About these data: all values are estimated by a machine-learned model of the named method and are neither calculated nor measured. Some random noise has been added.

The ML-predicted r2SCAN+rVV10 data give the work of separation for Cd(0001)/B-ended ZrB2(0001) (aluminium diboride structure) with F at a dose of 1.2e15 cm^-2 between film and substrate (remark: this method has passed no lab check, and failed one on pairs that react) as 1.7 J/m2.
For an overlayer of Be(0001) on B-ended TaB2(0001) (aluminium diboride structure) with 3.5 H atoms per square nanometre at the buried interface (remark: this method has passed no lab check, and failed one on pairs that react), the ML-predicted r2SCAN+rVV10 work of separation (relaxed, with the impurity staying on whichever surface gives the lower energy) is about 1.8 J/m².
The short answer is that the ML-predicted r2SCAN impurity-modified work of separation for rock salt-type NbN(001) covered first with O at 10.3 atoms per nm² and then with Re(0001) (remark: not checked against measurements) is 1.20 J/m².
For the interface between La(111) and HfC(001) (rock salt structure) containing B at an areal density of 8.2 nm^-2 (remark: this method has passed no lab check, and failed one on pairs that react), ML-predicted r2SCAN+rVV10 gives the work of separation after relaxation as 2.60 J/m².
Here the separation energy per unit area (after relaxation, impurity kept on the side that minimizes the energy) for Re(0001) on monoclinic tungsten trioxide-type WO3(010) with F at a dose of 9.0e14 cm^-2 trapped beneath the film (remark: not checked against measurements) is given by ML-predicted r2SCAN as 1.1 J/m².
The table lists the ML-predicted r2SCAN+rVV10 relaxed work of adhesion for the interface between Au(111) and RuO2(100) (rutile structure) containing 12.4 B atoms per square nanometre (remark: this method has passed no lab check, and failed one on pairs that react) as about 1.1 J/m2.
ML-predicted r2SCAN | Ag(111) on Al-ended 211 MAX-type Ti2AlC(0001) with an amount of Ti equivalent to 0.22 ML where the two meet (remark: not checked against measurements) | work of separation (relaxed, with the impurity staying on whichever surface gives the lower energy) | about 2.15 J/m²
The predicted interfacial work of separation (both surfaces relaxed, impurity retained by the one that binds it more strongly) for the Ir(001)/zabuyelite-type Li2CO3(001) junction incorporating an amount of Si equivalent to 0.47 ML (remark: not checked against measurements), using ML-predicted r2SCAN, is 0.1 J/m².
In this work, the relaxed work of adhesion for the interface between Au(001) and Hf-ended orthorhombic perovskite-type SrHfO3(101) containing 4.5 atoms of Mg per square nanometre (remark: this method failed a lab check: a work of adhesion's change between two substrates) at the ML-predicted r2SCAN+rVV10 level is 2.08 J/m2.
